Surrogate-model predictions

When the Nb_Si–Cl_C center in 4H-SiC is calculated with ML-HSE (remark: shallow levels aren't counted), the transition level ε(4+/3+) measured from the VBM is 0.43 eV.